Output of a DFT surrogate:

An In dopant on a Zn site in Al2 Ge1 N4 Zn1 in I$\bar{4}$2m was studied in ML-r2SCAN with HSE06 band edges (remark: further charges may be stable), where its transition level above valence band (0/-1) equals 4.22 eV.